Machine-learning estimates, not calculations

{"formula": "wurtzite aluminium nitride", "case": "migration of the Co interstitial, doubly positive", "xc": "ML-predicted HSE06", "migration barrier [eV]": 1.62}
{"formula": "monoclinic zirconium(IV) oxide", "case": "diffusion of the C_O-V_O complex, doubly negative", "xc": "ML-predicted HSE06", "migration barrier [eV]": 3.03}
{"formula": "4H-carborundum", "case": "migration of the Fe interstitial, singly positive", "xc": "estimated r²SCAN", "migration barrier [eV]": 2.35}
{"formula": "MoS2", "sg": "P63/mmc", "case": "Sb migration by the interstitial mechanism, bulk 2H, charge +1", "xc": "estimated r²SCAN", "migration barrier [eV]": 1.04}
{"formula": "corundum aluminum(III) oxide", "case": "migration of the Ta interstitial, triply positive", "xc": "ML-HSE06", "migration barrier [eV]": 3.42}
{"formula": "wurtzite gallium mononitride", "case": "migration of the Ti interstitial, net charge +4", "xc": "ML-r²SCAN", "migration barrier [eV]": 1.76}
{"formula": "ordered zinc-blende In0.5Ga0.5As", "case": "migration of the Mn interstitial, net charge 0", "xc": "ML-predicted HSE06", "migration barrier [eV]": 0.41}
{"formula": "zircon-type ZrSiO4", "case": "migration of the Ca interstitial, doubly positive", "xc": "estimated r²SCAN", "migration barrier [eV]": 0.22}
{"formula": "diamond-cubic elemental silicon", "case": "migration of the In interstitial, singly negative", "xc": "ML-predicted r²SCAN", "migration barrier [eV]": 1.04}
{"formula": "TiC", "sg": "Fm-3m", "case": "Ag migration by the vacancy mechanism, rock-salt, on Ti's site, paired with a vacancy of Ti", "xc": "estimated r²SCAN", "migration barrier [eV]": 4.97}
{"formula": "GaSb", "sg": "F-43m", "case": "Pt migration by the interstitial mechanism, zinc-blende, charge 0", "xc": "estimated r²SCAN", "migration barrier [eV]": 0.56}
{"formula": "diamond-cubic carbon", "case": "diffusion of the As_C-V_C complex, net charge 0", "xc": "ML-r²SCAN", "migration barrier [eV]": 8.37}